Surrogate-model predictions

When monoclinic VMoH27C30N3 (Cm, No. 8) is calculated with ML-r2SCAN+rVV10, the VB1–VB2 splitting is 0.53 eV.

When monoclinic RbLiZnBr4 (P21/m, No. 11) is calculated with ML-r2SCAN+rVV10, the VB1–VB2 splitting is 0.02 eV.

We ran ML-r2SCAN+rVV10 on tetragonal Rb16H12Ca3P2O16 (P4/mmm, No. 123) and found that its VB1–VB2 splitting is 0.00 eV.

When Fr3NbO4 (P-1) is calculated with ML-DFT-r2SCAN, the VB1–VB2 splitting is 0.00 eV.

When Nb4Sb2O15 (P21212) is calculated with ML-DFT-r2SCAN, the VB1–VB2 splitting is 0.00 eV.

We ran ML-r2SCAN+rVV10 on CsAgMgCl4 (P21/m) and found that its VB1–VB2 splitting is 0.02 eV.

When tetragonal SnGeF4 (P4/nmm, No. 129) is calculated with ML-r2SCAN+rVV10, the VB1–VB2 splitting is 0.02 eV.

When rhombohedral C18H6Ca3O12 (R-3, No. 148) is calculated with ML-r2SCAN+rVV10, the VB1–VB2 splitting is 0.00 eV.

When triclinic HgAlBr4 (P-1, No. 2) is calculated with ML-r2SCAN+rVV10, the VB1–VB2 splitting is 0.26 eV.

When triclinic C15H17N5As2 (P-1, No. 2) is calculated with ML-r2SCAN+rVV10, the VB1–VB2 splitting is 0.04 eV.

When orthorhombic Sr3HfF10 (Cmcm, No. 63) is calculated with ML-DFT-r2SCAN, the VB1–VB2 splitting is 0.00 eV.

When C18H15FeNO3 (P-1) is calculated with ML-r2SCAN+rVV10, the VB1–VB2 splitting is 0.00 eV.

When monoclinic Si3H6N2O4 (P21/c, No. 14) is calculated with ML-r2SCAN+rVV10, the VB1–VB2 splitting is 0.00 eV.

When rhombohedral Ba2LuBiO6 (R-3, No. 148) is calculated with ML-DFT-r2SCAN, the VB1–VB2 splitting is 0.01 eV.

We ran ML-r2SCAN+U on rhombohedral GeNi3O7 (R-3, No. 148) and found that its VB1–VB2 splitting is 0.01 eV.

When triclinic C14H16N2O8Cd (P-1, No. 2) is calculated with ML-r2SCAN+rVV10, the VB1–VB2 splitting is 0.10 eV.

When monoclinic RbNpCl5 (C2/c, No. 15) is calculated with ML-r2SCAN+rVV10, the VB1–VB2 splitting is 0.01 eV.

When orthorhombic CsLiAc2Se4 (Cmcm, No. 63) is calculated with ML-r2SCAN+rVV10, the VB1–VB2 splitting is 0.00 eV.

When triclinic Y4O7S (P1, No. 1) is calculated with ML-DFT-r2SCAN, the VB1–VB2 splitting is 0.48 eV.

When hexagonal Na2B10Cl10 (P6422, No. 181) is calculated with ML-DFT-r2SCAN, the VB1–VB2 splitting is 0.00 eV.

We ran ML-r2SCAN+rVV10 on SnAs4Te7 (R-3m) and found that its VB1–VB2 splitting is 0.12 eV.

When monoclinic Ac2Si3BiH4Se3 (Cc, No. 9) is calculated with ML-DFT-r2SCAN, the VB1–VB2 splitting is 0.10 eV.

When LaCu3Se3 (R-3) is calculated with ML-DFT-r2SCAN, the VB1–VB2 splitting is 0.00 eV.

When Ca5Se4S (Immm) is calculated with ML-r2SCAN+rVV10, the VB1–VB2 splitting is 0.00 eV.